{"compound": "Cs10Zr5Sn9Ge6O45", "space_group": "P4nc", "method": "ML-r2SCAN meta-GGA", "effective hole mass [m₀]": 3.5}
{"compound": "InSnClF", "space_group": "P-1, triclinic", "method": "ML-r2SCAN+rVV10", "effective hole mass [m₀]": 0.45}
{"compound": "SrBaCu2H6", "space_group": "C2/c", "method": "ML-r2SCAN meta-GGA", "effective hole mass [m₀]": 0.93}
{"compound": "Ag2MnTeO6", "space_group": "P6322", "method": "ML-r2SCAN+U+rVV10", "effective hole mass [m₀]": 3.10}
{"compound": "NaCu3O2", "space_group": "R-3m, rhombohedral", "method": "ML-r2SCAN meta-GGA", "effective hole mass [m₀]": 1.50}
{"compound": "Rb5PaO4F2", "space_group": "Amm2", "method": "ML-r2SCAN meta-GGA", "effective hole mass [m₀]": 2.81}
{"compound": "Zn(NH3)2Br2", "space_group": "P1", "method": "ML-r2SCAN+rVV10", "effective hole mass [m₀]": 2.45}
{"compound": "C5H4CdN10", "space_group": "P-1, triclinic", "method": "ML-r2SCAN+rVV10", "effective hole mass [m₀]": 6.5}